Mg2AlVPd6Au6 in P4/mmm, (001) surface | ML-r²SCAN | DFT-r2SCAN adsorption energy of atomic sulfur -0.54 eV
GdNi₅(112̄4) surface in #191 | ML-RPBE | RPBE adsorption energy of O -1.13 eV
Lu5Si3 in P63/mcm, (11-22) surface | ML-RPBE | ΔE_ads(OH) at the RPBE level -2.45 eV
La2Cu4AgGa3 in P-4m2, (211) surface | ML-RPBE | RPBE adsorption energy of H -0.41 eV
RbLa2Au4 in I4/mmm, (001) surface | ML-BEEF-vdW, on RPBE's structures | BEEF-vdW-computed energy of adsorption for CH₃ 0.90 eV
Mg2CoCu2 in Cmcm, (010) surface | an ML model of the study of adsorption in HSE06+D4 (starting from r2SCAN's structures) | E_ads of CO (HSE06+D4) -1.00 eV
HfTi6Ge4WC4 in P-3m1, (12-34) surface | ML-RPBE | RPBE adsorption energy of O -1.25 eV
Y₂GeSe(1 1 0) surface in #123 | an ML model of the study of adsorption in HSE06+D4 (starting from r2SCAN's structures) | E_ads of OH (HSE06+D4) -0.97 eV
Zn₂MnO₄(1 0 0) surface in #141 | ML-r²SCAN | DFT-r2SCAN adsorption energy of atomic hydrogen -1.57 eV
Cu2ScAlO4 in P21/m, (010) surface | ML-RPBE | RPBE adsorption energy of H 1.07 eV
TiIr₃(1 1 1) surface in #221 | ML-RPBE | RPBE adsorption energy of N -0.58 eV
NpGe2 in Fm-3m, (100) surface | ML-RPBE | RPBE adsorption energy of O -0.95 eV
Cs₂Au₃Se₄(1 0 0) surface in #69 | ML-RPBE | ΔE_ads(NH₂) at the RPBE level 0.86 eV
MgSc₄Au₅(0 0 1) surface in #123 | ML-r²SCAN | CO adsorption energy using the regularized-restored SCAN (r²SCAN) functional -1.24 eV
Mn₂Fe₅Ni₅Sn₃Ge₃(0001) surface in #162 | ML-RPBE | RPBE adsorption energy of Cl -0.84 eV
HfRh12In3 in P4/mmm, (001) surface | ML-RPBE | RPBE adsorption energy of H -0.37 eV
tin ditelluride(1 0 0) surface in #227 | ML-RPBE | RPBE adsorption energy of O 1.42 eV
GdCoV₂(1 3 1) surface in #65 | an ML model of the study of adsorption in HSE06+D4 (starting from r2SCAN's structures) | ΔE_ads of H (HSE06-D4) -1.20 eV
SrCo₂Ge₂(0 0 1) surface in #139 | ML-RPBE | RPBE adsorption energy of H 0.05 eV
Sc2S3 in Fddd, (010) surface | an ML model of the study of adsorption in HSE06+D4 (starting from r2SCAN+rVV10's structures) | ΔE_ads of O (HSE06-D4) 1.35 eV
Ga₂AuSn₄(101̄4) surface in #166 | ML-RPBE | RPBE adsorption energy of C 4.04 eV
AuInSe₂(011̄2) surface in #166 | an ML model of the study of adsorption in HSE06 (starting from r2SCAN+rVV10's structures) | CO adsorption energy (HSE06) -0.20 eV
Sr4ZrTiGe2O12 in P3221, (10-12) surface | ML-RPBE | RPBE adsorption energy of O 2.01 eV
cubic boron antimonide(2 1 0) surface | ML-RPBE | ΔE_ads(OH) at the RPBE level -0.79 eV
SeTaRe in P4/nmm, (001) surface | ML-RPBE | RPBE adsorption energy of H 0.51 eV
Pt₃Ga(3 1 0) surface in #127 | ML-r²SCAN | CO adsorption energy using the regularized-restored SCAN (r²SCAN) functional -2.08 eV
NaGd₄AgSe₂S₅(101̄0) surface in #187 | ML-BEEF-vdW, on RPBE's structures | S adsorption energy (BEEF-vdW) -0.32 eV
ZnIrNi in P422, (101) surface | ML-r²SCAN | CO adsorption energy using the regularized-restored SCAN (r²SCAN) functional -2.42 eV
Cr₄Ta₃O₁₀(0 0 1) surface in #139 | an ML model of the study of adsorption in HSE06+D4 (starting from r2SCAN's structures) | ΔE_ads of S (HSE06-D4) -1.32 eV
YRh(1 0 1) surface in #139 | an ML model of the study of adsorption in HSE06 (starting from r2SCAN's structures) | DFT-HSE06 adsorption energy of atomic nitrogen -0.89 eV
Sc₂YO(101̄0) surface in #194 | ML-RPBE | RPBE adsorption energy of O -3.58 eV
SiZr(101̄0) surface in #186 | ML-r²SCAN | DFT-r2SCAN adsorption energy of atomic oxygen -1.79 eV